These calculated values have been blurred a little, so none is exact.

Property: E(solute at interface) − E(solute in bulk Si0.75Ge0.25); system: a substitutional Al impurity (Ge or Si site) at the Si0.75Ge0.25-on-Si(110) interface (incorporated dose: 1.19x10^14 at/cm2) (remark: the alloy is an ordered stand-in); approximate HSE value: 0.12 eV.
Estimated E(solute at interface) − E(solute in bulk Si0.5Ge0.5) for a substitutional Mg impurity (Ge or Si site) at the Si0.5Ge0.5-on-Si(001) interface (incorporated dose: 0.84x10^14 at/cm2) (remark: the alloy is an ordered stand-in) (approximate r²SCAN): about 0.01 eV.
Next is a substitutional Tl impurity (Ge or Si site) at the Si0.75Ge0.25-on-Si(001) interface (incorporated dose: 1.69x10^14 at/cm2) (remark: the alloy is an ordered stand-in), where approximate HSE puts the E(solute at interface) − E(solute in bulk Si0.75Ge0.25) at about 0.02 eV.
Method: approximate HSE; property: segregation energy relative to bulk silicon; structure: Zn in place of Ge or Si at the interface of Ge on Si(111) (1.95×10¹⁴ per cm²); value: -0.89 eV.
